## Pd2Ge/Ge(110) interface
ML-r2SCAN results
interfacial energy: 0.8 J m-2

## SrSi(BO3)2 [R-3]
ML-r2SCAN results
formation energy per atom: -2.9 eV per atom

## Ti6Zn5 [I4/mmm], (100) facet
ML-r2SCAN+rVV10 results
surface energy per unit area: 2.1 J m-2

## La53Si27 [F-43m]
ML-r2SCAN results
shear modulus μ: 23 GPa